| formula | functional | remark | result |
|---|---|---|---|
| glassy tin germanium zinc oxide (Sn0.84Ge0.09Zn0.07O1.93) | ML-r2SCAN+rVV10 | a learned potential made the glass | density 6.36 g/cm³ |
| R-3m TlLuSe2(10-14) covered by Cmce P(010) | ML-r2SCAN+rVV10 with HSE06 band edges | - | valence offset (film less substrate) -0.21 eV |